Neither calculated nor measured, every value below is a machine-learned model's estimate of what the named method would find. Some random noise has been added.

In the case of one C atom in place of a host O atom as a nearest neighbour of the Sc vacancy in Sc2O3, the pair stabilization energy (energy saved by combining two neutral defects into a neutral complex) from ML-predicted HSE06 is 4.5 eV.
Our ML-predicted HSE06 estimate of the neutral-state binding energy for Ga at a site normally held by Al adjacent to Ga at a site normally held by Al in AlN is 0.9 eV.
Going by ML-predicted HSE06, the pair binding energy for a pair of adjacent defects in zinc-blende ZnSe comprising the P-on-Se substitution and interstitial H (remark: all defects neutral) should be 3.26 eV.
This section concerns Si at a site normally held by N directly beside the Si_N substitutional defect in bulk hexagonal BN, whose neutral-pair binding energy in ML-predicted HSE06 is about 1.14 eV.
The neutral-state binding energy that ML-predicted HSE06 assigns to the 1NN complex of the Zn_i defect with Zr occupying one La site in hexagonal La2O3 is about 0.63 eV.
For the nearest-neighbour configuration of one Cu atom in place of a host Ti atom and the O_i defect in rutile TiO2, ML-predicted HSE06 gives the pair stabilization energy (energy saved by combining two neutral defects into a neutral complex) as about 0.6 eV.
Evaluating the defect-pair binding energy (all species neutral, positive for attraction) for a pair of adjacent defects in zinc-blende BAs comprising the S-on-As substitution and O at a site normally held by As with ML-predicted HSE06 gives 1.42 eV.
The binding energy (energy released when two neutral defects form a neutral pair) that ML-predicted HSE06 assigns to the Ni interstitial immediately neighbouring a vacancy left by a missing O atom in Cu2O is 0.9 eV.
Entry for a single S atom replacing O immediately neighbouring one Zr atom in place of a host Ga atom in β-Ga2O3: ML-predicted HSE06 binding energy (cost of moving the two defects far apart, all species neutral) = -0.89 eV.
Using ML-predicted HSE06, we find that the pair binding strength (energy by which the neutral pair lies below its separate neutral constituents) for a single Br atom replacing As directly beside the Re-on-Ga substitution in In0.5Ga0.5As, with In and Ga in alternate (001) planes (the real alloy is mostly random) is -0.1 eV.
The table lists the ML-predicted HSE06 association energy (energy released on pairing, with all species neutral) for the first-neighbour pair formed by one Mo atom in an interstitial position and one Sb atom in place of a host O atom in HfSiO4 as about 4.77 eV.
Within ML-predicted HSE06, the pairing energy (isolated neutral defects minus neutral pair, positive if bound) for F at an interstitial site in the first coordination shell of interstitial Ru in zinc-blende BAs comes to about 1.8 eV.
The ML-predicted HSE06 value of the pairing energy (isolated neutral defects minus neutral pair, positive if bound) for the centre in zinc-blende AlAs resulting from the capture of a single Li interstitial by a vacancy on the As sublattice is 1.22 eV.
The value we adopt for the ML-predicted HSE06 binding energy (cost of moving the two defects far apart, all species neutral) of the first-neighbour pair formed by the Sc_W substitutional defect and substitutional Mn on the W site in monolayer WS2 is 1.08 eV.
